Surrogate-model predictions for known or invented materials (not calculations).

Task: estimate the ML-r2SCAN with hybrid band edges result for amorphous Sc0.8Tm0.2O1.09N0.27 deposited on InP (remark: a learned potential made the glass; this method failed a lab check; 4f levels left out).
Answer: electron barrier 2.19 eV

Task: estimate the ML-PBEsol result for the (118) surface of Co5Cu (I4/mmm).
Answer: surface energy 2.60 J/m²

Q: What does ML-r2SCAN+rVV10 with HSE06 band edges give for P21/m NbSe3(001) on Fmmm Rb2P3(111) (remark: this method failed a lab check)?
A: The electron barrier is 1.18 eV.

Task: estimate the ML-HSE06 result for a double perovskite Ca2CrO6Sb(10-1) slab (from the bulk band edges).
Answer: ionization potential 6.46 eV